Surrogate-model predictions

the Os (0001)/IrSi (011) interface was studied in ML-r2SCAN+rVV10, where its work per unit area to separate the interface into two free surfaces equals 4.1 J m⁻².
Within ML-r2SCAN+rVV10, R-3m KYS2(10-14) on Pnma SrZrO3(101) is found to have a work per unit area to separate the interface into two free surfaces of 1.57 J m⁻².
P63/mmc Zn(0001) on Pm-3m YPt3(100) was studied in ML-r2SCAN+rVV10, where its work per unit area to separate the interface into two free surfaces equals 3.47 J m⁻².
the Zr3Te (100)/VNi3 (001) interface was studied in ML-r2SCAN+rVV10, where its work per unit area to separate the interface into two free surfaces equals 3.49 J m⁻².
the Mo3Ge (100)/LaMg (100) interface was studied in ML-r2SCAN+rVV10, where its work per unit area to separate the interface into two free surfaces equals 2.79 J m⁻².
the Nb5Si3 (101)/monoclinic MoO2 (100) interface was studied in ML-r2SCAN+rVV10, where its work per unit area to separate the interface into two free surfaces equals 2.83 J m⁻².
Within ML-r2SCAN+rVV10, Fm-3m PbS(110) on I-42d CuInSe2(103) is found to have a work per unit area to separate the interface into two free surfaces of 0.54 J m⁻².
the Ti3AlN (100)/Al (110) interface was studied in ML-r2SCAN+rVV10, where its work per unit area to separate the interface into two free surfaces equals 2.32 J m⁻².